Throughout this document, values are a machine-learned model's estimates of what the named functional would produce, not calculations or measurements. Some random noise has been added.

The table lists the estimated HSE06 binding energy (positive if they attract) (between neutral defects) for the Zr–Cl complex (Zr(i)–Cl(O)) in rutile titanium dioxide (P4_2/mnm, no. 136) as -1.44 eV.
With the estimated HSE06 functional, the Eb (positive = bound) for neutral defects for the (Se_N–Co_B) defect complex in c-boron nitride works out to 1.89 eV.
Property: pair binding energy for neutral pair from neutral constituents (> 0 is attractive); system: a complex of a Fe interstitial defect and a Mn interstitial defect in hafnium oxide HfO2 (Pca21, #29); estimated HSE06 value: 0.7 eV.
The table lists the estimated HSE06 binding energy (positive if they attract) (between neutral defects) for the (S<sub>i</sub>–In<sub>Sr</sub>) defect complex in tetragonal SrTiO<sub>3</sub> (I4/mcm, no. 140) as 4.04 eV.
